formula; space group; system; method; result
Na2CuP (sodium copper phosphide); Pnma, no. 62; (102)-oriented surface, from the bulk band edges; ML-HSE06 hybrid DFT; ionization energy 3.03 eV
BaSrCa2P2O; I4mm, no. 107; -; ML-r²SCAN and r²SCAN+rVV10; static dielectric constant 20.3